ML estimates for real and hypothetical materials (not simulated directly):

[ML-r2SCAN with hybrid band edges] amorphous Hf0.9Si0.1O2 deposited on single-layer WS2 (remark: a learned potential made the glass; this method failed a lab check): electron injection barrier = 1.93 eV